* RuZn3 on 4H-SiC(000-1): ML-DFT (r2SCAN) interface energy 1.32 J/m²
* PtSi contact to GaN (000-1): ML-DFT (r2SCAN) interface energy 1.09 J/m²
* AuSn contact to ZnTe (001): ML-DFT (r2SCAN) interface energy 0.59 J/m²
* Ni3Sb contact to c-BN (001): ML-DFT (r2SCAN) interface energy 4.40 J/m²
* TaSi2 contact to CdZnTe2 (001): ML-DFT (r2SCAN) interface energy 1.62 J/m²
* FeGe contact to Si (110): ML-DFT (r2SCAN) interface energy 1.30 J/m²
* PtSn contact to Cd2SeTe (001): ML-DFT (r2SCAN) interface energy 0.81 J/m²
* Ti2Pd3 contact to c-BN (001): ML-DFT (r2SCAN) interface energy 2.93 J/m²
* CuTe contact to diamond (110): ML-DFT (r2SCAN) interface energy 4.34 J/m²
* Be on c-BN(110): ML-DFT (r2SCAN) interface energy 3.18 J/m²
* ZrCo contact to CdSe (0001): ML-DFT (r2SCAN) interface energy -0.25 J/m²
* ScGa3 on Ga2AsP(110): ML-DFT (r2SCAN) interface energy 0.56 J/m²
* Nb3Au contact to AlGaN2 (000-1): ML-DFT (r2SCAN) interface energy 0.59 J/m²
* ScRe2 on β-Ga2O3(100): ML-DFT (r2SCAN) interface energy -2.67 J/m²
* TaAl3 on GaAs(110): ML-DFT (r2SCAN) interface energy 1.23 J/m²
* Pd2Ge contact to CdTe (001): ML-DFT (r2SCAN) interface energy 0.85 J/m²
* Ba on GaN(10-10): ML-DFT (r2SCAN) interface energy 0.48 J/m²
* LaTe contact to SiGe (001): ML-DFT (r2SCAN) interface energy 0.50 J/m²
* ZrGe on AlP(110): ML-DFT (r2SCAN) interface energy 0.62 J/m²
* ErSi on CdS(0001): ML-DFT (r2SCAN) interface energy -1.69 J/m²
* Ni3Sn4 contact to GaAs (001): ML-DFT (r2SCAN) interface energy 0.91 J/m²
* Be5Au contact to Ga2AsSb (001): ML-DFT (r2SCAN) interface energy 0.85 J/m²
* Pt2Ga3 on AlAs(001): ML-DFT (r2SCAN) interface energy 0.78 J/m²
* Nb5Si3 on AlAs(110): ML-DFT (r2SCAN) interface energy 1.48 J/m²
* V3Ge contact to 3C-SiC (110): ML-DFT (r2SCAN) interface energy 2.04 J/m²
* Bi contact to AlN (000-1): ML-DFT (r2SCAN) interface energy 2.04 J/m²
* NbCr2 contact to BeTe (001): ML-DFT (r2SCAN) interface energy 1.20 J/m²
* FeGe contact to GaSb (001): ML-DFT (r2SCAN) interface energy 1.44 J/m²
* YZn contact to β-Ga2O3 (100): ML-DFT (r2SCAN) interface energy -4.57 J/m²
* PtZn contact to InGaAs2 (001): ML-DFT (r2SCAN) interface energy 0.89 J/m²
* IrO2 contact to SiGe (110): ML-DFT (r2SCAN) interface energy -4.89 J/m²
* Mo3Ge contact to GaN (0001): ML-DFT (r2SCAN) interface energy 1.82 J/m²